* rhombohedral PdSiTe (R-3m): ML-r2SCAN+rVV10 lattice vibrational free energy at 1000 K -392 meV per atom
* triclinic ordered K0.25Na0.75GaH4 (P-1): ML-r2SCAN+rVV10 lattice vibrational free energy at 1000 K -120 meV per atom
* In8SnAs7 (F-43m): ML-DFT-r2SCAN lattice vibrational free energy at 1000 K -476 meV per atom
* monoclinic NiCrO(PO4) (C2/c): ML-r2SCAN+U lattice vibrational free energy at 1000 K -140 meV per atom
* orthorhombic Sb9As3Se4 (Immm): ML-r2SCAN+rVV10 lattice vibrational free energy at 1000 K -508 meV per atom
* orthorhombic Ta2Mg3S8 (Pbam): ML-DFT-r2SCAN lattice vibrational free energy at 1000 K -314 meV per atom
* rhombohedral BaAl2S4 (barium thioaluminate) (R-3c): ML-r2SCAN+rVV10 lattice vibrational free energy at 1000 K -331 meV per atom
* monoclinic MoC3OS2Cl7 (Pc): ML-r2SCAN+U lattice vibrational free energy at 1000 K -302 meV per atom
* orthorhombic LaRhO3 (lanthanum rhodate) (Pnma): ML-DFT-r2SCAN lattice vibrational free energy at 1000 K -248 meV per atom
* Na2B2O4(OH)4 (P21/c): ML-r2SCAN+rVV10 lattice vibrational free energy at 1000 K -51 meV per atom
* KCdBr3 (Pnma): ML-r2SCAN+rVV10 lattice vibrational free energy at 1000 K -531 meV per atom
* rhombohedral Ag6SiF12 (R-3): ML-DFT-r2SCAN lattice vibrational free energy at 1000 K -382 meV per atom
* trigonal Zn2Al2Te5 (P-3m1): ML-r2SCAN+rVV10 lattice vibrational free energy at 1000 K -469 meV per atom
* rhombohedral ordered ScSe0.5S0.5 (R-3m): ML-DFT-r2SCAN lattice vibrational free energy at 1000 K -346 meV per atom
* monoclinic BiAuS2 (P2_1/m): ML-r2SCAN+rVV10 lattice vibrational free energy at 1000 K -462 meV per atom
* orthorhombic Cs2LiGd(BO3)2 (Pbcm): ML-DFT-r2SCAN lattice vibrational free energy at 1000 K -234 meV per atom
* CuGa5 (P21/m): ML-DFT-r2SCAN lattice vibrational free energy at 1000 K -456 meV per atom
* monoclinic CuAg5Cl4F4 (Cm): ML-r2SCAN+U lattice vibrational free energy at 1000 K -448 meV per atom
* tetragonal CdGa2GeAs4 (I-42m): ML-r2SCAN+rVV10 lattice vibrational free energy at 1000 K -402 meV per atom
* cubic CuNi3O4 (Pm-3n): ML-r2SCAN+U lattice vibrational free energy at 1000 K -212 meV per atom
* cubic In3SbO (Pm-3m): ML-DFT-r2SCAN lattice vibrational free energy at 1000 K -510 meV per atom
* rhombohedral Ge2As2S6 (R-3): ML-r2SCAN+rVV10 lattice vibrational free energy at 1000 K -364 meV per atom
* tetragonal Sr2NpO2N2 (I4/mmm): ML-DFT-r2SCAN lattice vibrational free energy at 1000 K -290 meV per atom
* monoclinic Ca2Hf4S5O5 (P2_1/m): ML-DFT-r2SCAN lattice vibrational free energy at 1000 K -292 meV per atom
* double perovskite Ba2MgTeO6: ML-DFT-r2SCAN lattice vibrational free energy at 1000 K -243 meV per atom
* orthorhombic YZr2TiO6 (Pnma): ML-r2SCAN+U lattice vibrational free energy at 1000 K -215 meV per atom
* tetragonal NiMo4Se8(PSe4)2 (I-42m): ML-r2SCAN+U lattice vibrational free energy at 1000 K -391 meV per atom
* tetragonal AgCuZnSiTe4 (I-4): ML-r2SCAN+rVV10 lattice vibrational free energy at 1000 K -471 meV per atom
* rhombohedral GaV2STe6 (R3): ML-r2SCAN+U lattice vibrational free energy at 1000 K -460 meV per atom
* monoclinic HoRhF6 (C2/m): ML-DFT-r2SCAN lattice vibrational free energy at 1000 K -289 meV per atom
* BiMo3(BO3)4 (C2): ML-r2SCAN+U lattice vibrational free energy at 1000 K -144 meV per atom
* rhombohedral NaLuSe2 (R-3m): ML-DFT-r2SCAN lattice vibrational free energy at 1000 K -449 meV per atom